Machine-learning estimates for possibly hypothetical materials (not first-principles results).

Calculations on Ca3Mo2Cl6F9 (C2/m) with ML-HSE06 hybrid DFT yield an ε∞ of 2.77. Calculations on CoGeOSe (Pca2_1) (at 300 K) with ML-r2SCAN+rVV10 yield a lattice thermal conductivity without isotope scattering of 2.11 W/m·K.